Surrogate-model predictions

With ML-r²SCAN+rVV10, we obtain for Ca₅PbS₆ in C2/m (calculated at 300 K) a lattice thermal conductivity without isotope scattering of 4.9 W/(m K). Calculations on an In₀.₃₇₅Al₀.₁₈₇₅Ga₀.₄₃₇₅As/Ga₀.₆₈₇₅In₀.₃₁₂₅As heterostructure, coherently strained to (001)-oriented InAs with ML-HSE06 + SOC (remark: this method failed a lab check) yield a conduction band offset ΔE_c (positive if lower in In₀.₃₇₅Al₀.₁₈₇₅Ga₀.₄₃₇₅As) of -0.21 eV. Calculations on Ag2TeSeS2 in Cc (at 300 K) with ML-r²SCAN+rVV10 yield a lattice thermal conductivity without isotope scattering of 0.39 W/(m K). With ML-r²SCAN+rVV10 with HSE06 band edges, we obtain for cubic LiF(100) on a cubic LiAlGe(110) substrate a valence band offset ΔE_v (positive if lower in LiAlGe) of -6.80 eV. With ML-r²SCAN+rVV10, we obtain for the Cr(110)–WSi₂(101) interface (remark: this method failed a lab check) an ideal work of separation (W_sep) of 4.17 J/m2. With ML-r²SCAN with HSE06's shift, we obtain for a-Ge–Te–Se (12 at.% Ge, 4 at.% Te and 84 at.% Se) (remark: a learned potential made the glass; this method failed a lab check) a predicted Tauc band gap of 1.50 eV. Calculations on a (111)-oriented surface of NbNi₆Ga in P4/mmm with ML-r²SCAN yield a γ_surf of 2.45 J/m2. Calculations on Fe on Mo's site in CsDyMo2O8 in P2/c with an ML model of the study of a defect (r²SCAN, against HSE06's band edges) (remark: further charges may be stable) yield a defect formation energy at mid-gap under the most favorable growth conditions of 3.08 eV. Calculations on migration of the phosphorus vacancy in PdP₂ in C2/c (path: the easiest) with ML-HSE06 on a learned potential's paths yield a diffusion barrier of 0.98 eV. With ML-r²SCAN+rVV10, we obtain for Ba₆SbAsPN in C2/m an average electron effective mass of 0.47 m_0. Calculations on In₄Sn₇HgBi₆ in P4/mmm with ML-HSE yield a predicted VBM–CBM gap of 0.00 eV. With ML-r²SCAN, we obtain for HfPdPtZn in R3m an intraband plasma frequency of 4.91 eV. With ML-r²SCAN, we obtain for Ac₇O₃(PO₄)₅ in C2 a static dielectric constant ε_0 of 13.3. Calculations on Co–Nb–P amorphous alloy (70 at.% Co, 22 at.% Nb and 8 at.% P) with ML-r²SCAN (remark: a learned potential made the glass) yield a dens. of 8.65 g/cm³. With ML-r²SCAN, we obtain for a neutral missing copper atom (VCu) in CuInSi₂As₄ in I4̄2m (Cu-rich chemical potentials) an E_form of 0.48 eV. Calculations on a (101̄1)-oriented surface of Fe₃Mg in P6₃/mmc with ML-BEEF-vdW, on RPBE's structures yield an adsorption energy ΔE_O calculated with the BEEF-vdW functional of -1.49 eV.